| formula | theory | film–substrate separation [Å] |
|---|---|---|
| K (110)–TiB (101) interface | ML-r2SCAN+rVV10 | 2.39 |
| Cr (110)–MoSi2 (001) interface | ML-r2SCAN+rVV10 | 1.96 |
| La (111)–YF3 (001) interface | ML-r2SCAN+rVV10 | 2.09 |
| Bi (0001)–NaCl (001) interface | ML-r2SCAN+rVV10 | 3.55 |
| Co (0001)–MgB-ended MgB2 (10−14) interface | ML-r2SCAN+rVV10 | 1.61 |
| Os (0001)–β-gallia-type Ga2O3 (100) interface | ML-r2SCAN+rVV10 | 2.26 |
| Au (111)–YTaO4 (010) interface | ML-r2SCAN+rVV10 | 2.54 |
| AgMg (110)–Ta-ended tungsten carbide-type TaN (10−11) interface | ML-r2SCAN+rVV10 | 2.48 |
| CoAl (110)–rutile-type TiO2 (100) interface | ML-r2SCAN+rVV10 | 1.42 |
| Cu (111)–corundum-type In2O3 (11−20) interface | ML-r2SCAN+rVV10 | 1.56 |
| Ru (0001)–LiYF4 (112) interface | ML-r2SCAN+rVV10 | 2.16 |
| Pb(111) on Hf-ended HfB2(0001) (aluminium diboride structure) | ML-r2SCAN+rVV10 | 2.57 |
| TiN(001) on WSi2(101) (molybdenum disilicide structure) | ML-r2SCAN+rVV10 | 2.02 |
| Cr (110)–MoSi2 (101) interface | ML-r2SCAN+rVV10 | 1.90 |
| K (110)–BaWO4 (001) interface | ML-r2SCAN+rVV10 | 2.33 |
| Ag (001)–C-ended MoC (0001) interface | ML-r2SCAN+rVV10 | 1.72 |
| Mg(0001) on Ti-ended CaTiO3(010) (orthorhombic perovskite structure) | ML-r2SCAN+rVV10 | 1.60 |
| Ir (001)–MoC (10−11) interface | ML-r2SCAN+rVV10 | 2.03 |
| Hf(0001) on VN(001) (rock salt structure) | ML-r2SCAN+rVV10 | 1.69 |
| Al (111)–CaO (001) interface | ML-r2SCAN+rVV10 | 2.56 |
| Ag (111)–Mo-ended Mo2B (001) interface | ML-r2SCAN+rVV10 | 2.41 |
| TiAl (101)–HfN (110) interface | ML-r2SCAN+rVV10 | 2.16 |
| Bi (0001)–Sr-ended SrHfO3 (101) interface | ML-r2SCAN+rVV10 | 3.02 |
| Pt (111)–WO3 (001) interface | ML-r2SCAN+rVV10 | 1.98 |